Q: What does ML-r2SCAN with HSE06 band edges give for a vanadium substitutional on Mg in Mg$_{3}$TeO$_{6}$ in R$\bar{3}$, #148 (in the growth that favours it most) (remark: further charges may be stable)?
A: The ΔH$_{f}$ (E$_{F}$ = E$_{VBM}$ + E$_{g}$/2) is 1.21 eV.